{"compound": "BaLi2Ge2S5", "space_group": "P222", "method": "ML-r²SCAN", "phonon cutoff frequency [cm⁻¹]": 449}
{"compound": "YRhN2", "space_group": "R-3m", "method": "ML-r²SCAN + spin-orbit coupling", "conduction-electron spin splitting [meV]": 0.0}
{"compound": "film of rock-salt LiF (100) on orthorhombic BaCu2Se2 (100), coincidence cell 2", "method": "ML-r²SCAN+rVV10", "interface dipole Δ [eV]": -0.91}
{"compound": "YNb2Co2", "space_group": "I4/mmm", "method": "ML-r²SCAN", "longitudinal wave velocity [km s⁻¹]": 5.38}
{"compound": "CsKI2", "space_group": "P4/nmm", "method": "ML-r²SCAN+rVV10", "estimated Eg^SOC [eV]": 4.07}
{"compound": "HfCN", "space_group": "C2/m", "method": "ML-r²SCAN", "maximum IR mode intensity [km/mol]": 1190}
{"compound": "HfSc2Nb3Cr3", "space_group": "P2/m", "method": "ML-r²SCAN", "θ_Debye [K]": 312}
{"compound": "K(110) on Nb2C(01−12) (anti-CdI2 structure)", "method": "ML-r²SCAN+rVV10", "interface spacing [Å]": 2.46}
{"compound": "LiLaPtGe", "space_group": "F-43m", "method": "ML-r²SCAN", "r2SCAN Eg w/o SOC [eV]": 0.66}
{"compound": "La2Zn3Ga12SnSe20", "space_group": "P-4m2", "system": "at 300 K", "method": "ML-r²SCAN", "polycrystalline lattice thermal conductivity (100 nm grain size) [W/m-K]": 1.21}
{"compound": "LiNiBrF2", "space_group": "Pca21", "method": "ML-r²SCAN+U shifted to the HSE06 gap", "photon energy hν at the 10 per micron onset of direct absorption [eV]": 4.91}
{"compound": "CoIrCuGe", "space_group": "F-43m", "method": "ML-r²SCAN", "44 component of the elastic stiffness tensor in Voigt notation [GPa]": 98.7}
{"compound": "MgTm3SbO8", "space_group": "R-3m", "method": "ML-r²SCAN", "density [g/cm³]": 8.13}
{"compound": "IrAsO4", "space_group": "Cmmm", "method": "ML-r²SCAN", "largest site-resolved magnetic moment [μB]": 0.331}
{"compound": "Zr2Zn3P", "space_group": "Fmmm", "system": "neutral zirconium vacancy (V_Zr)", "method": "ML-r²SCAN", "ΔM_tot per vacancy [μB]": -0.001}
{"compound": "Sr2ZnGe2O7 melilite", "method": "ML-r²SCAN", "linear birefringence": 0.018}
{"compound": "Si2Ag12GeO12", "space_group": "P-1", "system": "at T = 300 K", "method": "ML-r²SCAN", "Wigner coherence term as a percentage of total κL": 42.6}
{"compound": "La5SrAl4", "space_group": "P4/mmm", "method": "ML-r²SCAN", "ε2 at 5 eV excluding the intraband (Drude) term": 4.09}
{"compound": "Cu3GeH2S2N2", "space_group": "P-1", "method": "ML-r²SCAN", "r2SCAN Eg w/o SOC [eV]": 0.50}
{"compound": "ZrTaRu2", "space_group": "P4/mmm", "method": "ML-r²SCAN", "ε2 at 1.5 eV excluding the intraband (Drude) term": 17.8}
{"compound": "BaNi10Ga2", "space_group": "Fmmm", "method": "ML-r²SCAN", "avg. Im ε_inter for λ from 800 to 2500 nm": 49.0}
{"compound": "MgMn8Zn2SnO16", "space_group": "C2/m", "method": "ML-r²SCAN+U", "electron effective mass mn* (density of states) [m_e]": 1.05}
{"compound": "Mo5N4", "space_group": "P-31m", "method": "ML-r²SCAN", "bulk modulus B [GPa]": 329}
{"compound": "Cr2NiIr5", "space_group": "Amm2", "method": "ML-r²SCAN", "transport spin polarization Pt [%]": 21}